Machine-learning estimates, not calculations

Crystal	System	Theory	Result
4H-carborundum	vanadium-for-Si substitution next to a Sn-for-Si substitution	ML-estimated HSE06 hybrid DFT	association energy (positive means attraction) for E_F at midgap 0.09 eV
monoclinic hafnium dioxide	Fe_Hf–C_O center	surrogate HSE06 hybrid DFT	association energy (positive means attraction) for (C_O–Fe_Hf)³⁻ formed from C_O²⁻ + Fe_Hf⁻ -0.22 eV